Compound	Functional	Remark	Density [g/cm³]
amorphous Ga35Si30Al18Zn17 oxide	ML-r²SCAN+rVV10	a learned potential made the glass	3.8
melt-quenched amorphous Sn24Ni10B66	ML-DFT (r2SCAN)	a learned potential made the glass	5.9
melt-quenched amorphous Si24Te55S21	ML-r²SCAN+rVV10	a learned potential made the glass	4.1
melt-quenched amorphous 62SiO2·29.3MgO·8.7Y2O3	ML-r²SCAN+rVV10	a learned potential made the glass	3.1
a-Hf80As20	ML-r²SCAN+rVV10	a learned potential made the glass	13.0
melt-quenched amorphous Ag23As31S46	ML-r²SCAN+rVV10	a learned potential made the glass	4.7
amorphous Al69Si24Ti7 oxide	ML-r²SCAN+rVV10	a learned potential made the glass	3.0
amorphous Hf39Nb31Al30 oxynitride with 17% N	ML-r²SCAN+rVV10	a learned potential made the glass	6.5
amorphous Ge oxynitride with 39% N	ML-r²SCAN+rVV10	a learned potential made the glass	4.4
melt-quenched amorphous As19Te10Se71	ML-r²SCAN+rVV10	a learned potential made the glass	4.5
melt-quenched amorphous Si13Te16Se63S8	ML-r²SCAN+rVV10	a learned potential made the glass	4.0
melt-quenched amorphous As42Te25S33	ML-r²SCAN+rVV10	a learned potential made the glass	4.2
melt-quenched amorphous Bi20Ge60Te20	ML-r²SCAN+rVV10	a learned potential made the glass	6.0
melt-quenched amorphous 23.5Al2O3·39.5HfO2·28.4SiO2·8.6ZrO2	ML-r²SCAN+rVV10	a learned potential made the glass	5.3
amorphous In59Hf41 oxide	ML-r²SCAN+rVV10	a learned potential made the glass	8.0
melt-quenched amorphous 90TeO2·10HfO2	ML-r²SCAN+rVV10	a learned potential made the glass	5.8